Estimated by a model fitted to DFT

We ran ML-HSE06 on Cu on the Hf sublattice paired with the Hf vacancy at nearest-neighbour distance in monoclinic HfO2 (remark: shallow levels aren't counted) and found that its transition level below conduction band (-2/-3) is 3.48 eV.
When the nearest-neighbour configuration of substitutional O on the Si site and substitutional As on the Si site in 4H-SiC is calculated with ML-predicted HSE06 (remark: shallow levels aren't counted), the +1/0 charge-state transition energy above the VBM is 2.42 eV.
When Ni at an interstitial site adjacent to an extra Be atom between lattice sites in wurtzite GaN is calculated with ML-predicted HSE06, the charge-neutral pair binding energy is 0.67 eV.